Rough figures, taken from calculations and perturbed at random

Formula & Space group & Case & Method & Binding energy (positive if they attract) (Mg_B(-1) + H_i(-1) → Mg_B–H_i(-2)) [eV] \\
\hline
BN & F-43m & one Mg atom in place of a host B atom with an interstitial H atom as its nearest neighbour & approximate HSE06 & -0.06 \\